Neural-network predictions for real and hypothetical materials (not simulated directly)

ML-r2SCAN+rVV10 run on Ba2Y4Sb3N2 (space group I4/mmm) finished: resistivity times mean free path = 62.0 ×10⁻¹⁶ Ω m²
ML-DFT-r2SCAN run on Sc4Tl3In intermetallic (space group R-3m, no. 166) finished: resistivity times mean free path = 20.0 ×10⁻¹⁶ Ω m²
ML-DFT-r2SCAN run on La4Zn2Sn5 intermetallic (space group C2/m, no. 12) finished: resistivity times mean free path = 50.1 ×10⁻¹⁶ Ω m²
ML-DFT-r2SCAN run on Pd4PtZn5 intermetallic (space group P4/mmm, no. 123) finished: resistivity times mean free path = 11.4 ×10⁻¹⁶ Ω m²
ML-DFT-r2SCAN run on CaMg4Ga intermetallic (space group Pmma, no. 51) finished: resistivity times mean free path = 23.5 ×10⁻¹⁶ Ω m²
ML-DFT-r2SCAN run on Ti2FeCu (space group Fm-3m) finished: resistivity times mean free path = 9.6 ×10⁻¹⁶ Ω m²
ML-DFT-r2SCAN run on Ca6Ge5Sn (space group Immm, no. 71) finished: resistivity times mean free path = 21.1 ×10⁻¹⁶ Ω m²
ML-DFT-r2SCAN run on ScZrSn intermetallic (space group P4/nmm, no. 129) finished: resistivity times mean free path = 25.0 ×10⁻¹⁶ Ω m²
ML-DFT-r2SCAN run on Ge4BNS2 (space group P-3m1, no. 164) finished: resistivity times mean free path = 167 ×10⁻¹⁶ Ω m²
ML-DFT-r2SCAN run on Al2ZrIr intermetallic (space group Fm-3m, no. 225) finished: resistivity times mean free path = 11.7 ×10⁻¹⁶ Ω m²
ML-DFT-r2SCAN run on BaHfMgIn4Ir2 (space group Cmcm) finished: resistivity times mean free path = 23.9 ×10⁻¹⁶ Ω m²
ML-DFT-r2SCAN run on Ba2Ca6ZnCu6 intermetallic (space group P31m, no. 157) finished: resistivity times mean free path = 27.6 ×10⁻¹⁶ Ω m²